# Output of a DFT surrogate for real and hypothetical materials (not first-principles results)

| crystal | space group | system | theory | remark | result |
|---|---|---|---|---|---|
| bcc Li (111)/cubic PbS (111) junction | - | - | ML-r2SCAN+rVV10 | this method failed a lab check | W_sep 1.64 J m⁻² |
| ErPtF7 | P2_1/c | fluorine-site vacancy | ML-r2SCAN with HSE06 band edges | further charges may be stable; 4f levels left out | charge-state transition level (0/+) referenced to the VBM 1.53 eV |